Estimates, from a fitted model

Columns: ML-estimated formation enthalpy [eV per atom]; ML-estimated thermal conductivity λ [W/(m K)]; ML-estimated elastic modulus E [GPa]; ML-estimated Debye temperature [K]; ML-estimated bulk modulus [gigapascals]
Cs2BCNO3 = -1.82 1.06 25.3 193 25.0
FeBrO = -1.25 6.9 47.4 234 32.6
Zr2Ru = -0.44 19.4 88 260 136
SiAg3P3C4 = 0.45 2.27 39.7 222 34.3
ZrZn16 = -0.14 39.7 134 346 89
CaHo = -0.02 29.2 34.4 185 26.9
Hg5TeSe4 = -0.21 0.84 39.1 146 52
CoClO4 = -0.53 2.48 59 359 43.5
Ag2ZnSi3S8 = -0.74 0.86 52 273 39.6
AgPrF4 [P-6] = -3.25 1.18 71 289 80
Os0.75Te0.25C4O4 = -0.68 4.95 24.2 233 16.7
BaSrMg3Ni3Sn4 = -0.45 15.7 78 258 53
SrSbF7 = -3.03 1.55 49.5 276 35.5
AlBO = -1.72 22.5 267 846 160
Sm2Rh [Fd-3m] = -0.59 4.99 42.6 165 61
RbAsH6 = -0.04 1.59 14.6 210 8.5
SbH2 = 0.19 8.0 16.4 182 10.2
InMn2 = 0.00 13.5 129 328 92
GdHg2 = -0.53 13.2 72 168 64
SmBePO = -2.26 6.1 182 468 121
YbRu2 = -0.26 13.7 127 225 171
Fe3O = -0.54 9.9 127 329 146
CaFeBO4 = -2.61 6.3 130 536 123
Br8CoFe2 = -0.68 1.19 21.5 142 14.5
Hg2CdI6 = -0.45 0.440 17.0 97.3 13.8
Zr2Cl = -1.12 6.9 97 291 76
FH4BrO4 = -0.48 1.02 23.2 262 14.8
Sr5BaRu2S10 = -1.67 0.90 64 262 54
Ga2O5 [Pbca] = -1.45 5.3 147 496 111